Approximate values from a learned model for materials that may not exist (not simulated directly)

With ML-r2SCAN and HSE06, we obtain for tetragonal MnBi₂S₄ in I4̄ a low-frequency dielectric constant of 31.0.

With ML-r2SCAN+rVV10 with HSE06 band edges, we obtain for the α-CaF₂ (110)/cubic GeTe (110) interface a valence band offset of CaF₂ with respect to GeTe of -5.28 eV.

Calculations on trigonal K₂LaLuCu₃Rh₂ in P3̄m1 with ML-DFT-r2SCAN yield a bulk modulus B_0 of 24.1 GPa.

Calculations on the (100) facet of cubic CaSe in Fm3̄m (from the bulk band edges) with ML-DFT-HSE06 yield an ionization potential of 5.19 eV.

Calculations on In0.5625Al0.4375As/In0.0625Al0.9375As0.3125Sb0.6875 on InP(001) with ML-HSE06 + spin-orbit coupling (remark: this method failed a lab check) yield a conduction band offset of In₀.₀₆₂₅Al₀.₉₃₇₅As₀.₃₁₂₅Sb₀.₆₈₇₅ with respect to In₀.₅₆₂₅Al₀.₄₃₇₅As of 0.49 eV.

With ML-r2SCAN+rVV10, we obtain for the Cr (100)/monolayer TiS₃ contact an unrelaxed interfacial cleavage energy of 6.44 J m⁻².

With ML-DFT-r2SCAN, we obtain for the (102) facet of tetragonal Fe₃Pt₄Al in P4/mmm a vacuum work function of 4.73 eV.

Calculations on monoclinic Ti₂TlH₃CO₅ in C2/m with ML-r2SCAN+rVV10 yield a m_e* of 2.17 m0.

With ML-DD-RSH-CAM, we obtain for an O vacancy (V_{O}) in rhombohedral Ba₃RaIn₈O₁₆ in R3 (remark: further charges may be stable) a (0/+) level relative to the valence band maximum of 3.46 eV.

With ML-DFT-r2SCAN, we obtain for the (112) facet of tetragonal Mn₂HfSn in I4/mmm a vacuum work function of 4.21 eV.

Calculations on the GaSb–amorphous Si₀.₆La₀.₄O₁.₈ interface with ML-r2SCAN with hybrid band edges (remark: a learned potential made the glass; this method failed a lab check) yield a conduction band offset (Si₀.₆La₀.₄O₁.₈ relative to GaSb) of 3.19 eV.

With ML-r2SCAN+rVV10 with HSE06 band edges, we obtain for face-centered cubic Pd (110)/cubic CaO (100) (remark: this method failed a lab check) an electron barrier height of 2.83 eV.

With ML-DFT-r2SCAN, we obtain for orthorhombic Y₃Sc₄In₂Sn₆ in Cmme a ΔE_f of -0.69 eV/atom.

With ML-DFT-r2SCAN, we obtain for rhombohedral LaTi₆AgSn₆O₂₆ in R3̄m a ΔE_f of -2.55 eV/atom.

Calculations on orthorhombic Mg₂Al₄Ir₃Rh₅ in Pbam with ML-DFT-r2SCAN yield a shear modulus G of 106 GPa.

With ML-DFT-r2SCAN, we obtain for tetragonal Ru₂InSi in P4/mmm a shear modulus G of 96 GPa.